Estimates, from a fitted model

Columns: ML-estimated volume per atom V₀ [Å³]; ML-estimated elastic modulus [GPa]
KPrS4 [P4/nbm, No. 125] = 25 54
Ca2MgPO4F = 12.5 120
Tb2.55Ce0.45S4 = 23 100
CuH5C3SClO3 = 11.5 28
Mn6Sn2H12N4O13 = 9.5 80
BaBeAg9P5O17 = 13.6 57
NdEuCuSe3 [Pnma, No. 62] = 25 67
Sr4Ge20Ni3 [Pm-3n, No. 223] = 20 90